Approximate values from a learned model for possibly hypothetical materials.

At the ML-r2SCAN+rVV10 level, non-crystalline Si15.1In10.3Sn5.9Pb5.5O63.1 (remark: a learned potential made the glass) shows a formation energy per atom (E_form) of -2.29 eV/atom.